Surrogate-model predictions

compound  space group  system  method  remark  result
wurtzite AlN  -  complex formed by a Si substitutional on N and a Zr substitutional on Al  ML-HSE06 hybrid DFT  -  binding energy (positive if they attract) (Si_N(+2) + Zr_Al(+1) → Si_N–Zr_Al(+3)) -0.39 eV
ZrHfO4  Pc, #7  complex formed by an Al substitutional on Hf and a Hf-on-Zr antisite defect, alloy with ordered site occupancy  ML-predicted HSE06 hybrid DFT  -  binding energy (positive if they attract) (Fermi level at mid-gap) 0.13 eV
4H-SiC  P6_3mc, #186  complex formed by a Ru substitutional on C and Cl in an interstitial position  ML-HSE06 hybrid DFT  shallow levels aren't counted  transition level above valence band (+5/+3) 0.16 eV
InGaZnO4  P2/m  Nb on Zn's site next to Sr on Ga's site, an ordered alloy  surrogate HSE06 hybrid DFT  shallow levels aren't counted  transition level above valence band (+1/0) 2.96 eV
baddeleyite-type HfO2  -  complex formed by a F substitutional on O and C in an interstitial position  estimated HSE06 hybrid DFT  shallow levels aren't counted  transition level above valence band (+2/+1) 2.8 eV
CuAu-I ordered GaInAs2  P-4m2, #115  complex formed by a Be substitutional on Ga and a Ta substitutional on Ga, alloy with ordered site occupancy  ML-predicted HSE06 hybrid DFT  -  binding energy (positive if they attract) (between neutral defects) 0.95 eV
GeO2  P4_2/mnm, #136  H diffusing interstitially, rutile, 1- charge state  ML-r2SCAN meta-GGA  -  migration barrier 0.71 eV
h-BN  -  complex formed by a Be substitutional on B and O in an interstitial position  ML-estimated HSE06 hybrid DFT  -  binding energy (positive if they attract) (Be_B(-1) + O_i(0) → Be_B–O_i(-1)) 0.69 eV
Si  Fd-3m  Zr migration by the interstitial mechanism, diamond-cubic, charge +4  ML-estimated r2SCAN meta-GGA  -  migration barrier 1.62 eV
sapphire (Al2O3)  -  complex formed by a C substitutional on O and a Ta substitutional on Al  ML-estimated HSE06 hybrid DFT  shallow levels aren't counted  transition level above valence band (+2/+1) 2.25 eV
ZnSe  F-43m, #216  F–vacancy pair moving on the Se sublattice, zinc-blende, 3+ charge state  ML-estimated HSE06 hybrid DFT  -  migration barrier 1.47 eV
rhombohedral AlLaO3  -  complex formed by a Ca substitutional on La and Cu in an interstitial position  estimated HSE06 hybrid DFT  -  binding energy (positive if they attract) (Ca_La(-1) + Cu_i(-1) → Ca_La–Cu_i(-2)) 0.14 eV
Ge  Fd-3m, #227  Ta–vacancy pair moving on the Ge sublattice, diamond-cubic, neutral charge state  ML-r2SCAN meta-GGA  -  migration barrier 1.6 eV
beta-Ga2O3  C2/m, #12  complex formed by H in an interstitial position and Na in an interstitial position  surrogate HSE06 hybrid DFT  -  binding energy (positive if they attract) (H_i(+1) + Na_i(+1) + 2 e⁻ → H_i–Na_i(0)) 0.01 eV
diamond (C)  -  complex formed by a substitutional Au atom and H in an interstitial position  ML-predicted HSE06 hybrid DFT  -  binding energy (positive if they attract) (Fermi level at the valence band's top) 1.56 eV
α-quartz SiO2  P3_221, #154  complex formed by a P substitutional on Si and Li in an interstitial position  estimated HSE06 hybrid DFT  -  binding energy (positive if they attract) (P_Si(+1) + Li_i(+1) → P_Si–Li_i(+2)) -1.33 eV
bixbyite In2O3  -  complex formed by a Mo substitutional on In and a Ti substitutional on In  ML-HSE06 hybrid DFT  -  binding energy (positive if they attract) (between neutral defects) -0.29 eV
periclase (MgO)  -  complex formed by a La substitutional on Mg and C in an interstitial position  surrogate HSE06 hybrid DFT  -  binding energy (positive if they attract) (Fermi level at the conduction band's bottom) 1.53 eV
molybdenite (MoS2)  P6_3/mmc, #194  complex formed by a Ga substitutional on Mo and a Si substitutional on Mo  ML-predicted HSE06 hybrid DFT  shallow levels aren't counted  transition level above valence band (-2/-3) 0.91 eV
WSe2  P63/mmc  Ni migration by the interstitial mechanism, bulk 2H, charge +1  ML-estimated r2SCAN meta-GGA  -  migration barrier 0.91 eV
ZnTe  F-43m, #216  S–vacancy pair moving on the Te sublattice, zinc-blende, 2+ charge state  surrogate HSE06 hybrid DFT  -  migration barrier 1.44 eV
monoclinic ZrO2  P21/c  Nb on Zr's site next to Si on O's site  estimated HSE06 hybrid DFT  -  binding energy (positive if they attract) (Nb_Zr(+1) + Si_O(0) → Nb_Zr–Si_O(+1)) 0.95 eV
cubic BAs  F-43m  Mg on B's site next to Mn on B's site  ML-estimated HSE06 hybrid DFT  -  binding energy (positive if they attract) (Fermi level at the valence band's top) 0.2 eV
C-type Y2O3  -  complex formed by a Hf substitutional on Y and a Zn substitutional on Y  ML-predicted HSE06 hybrid DFT  shallow levels aren't counted  transition level above valence band (+1/0) 0.84 eV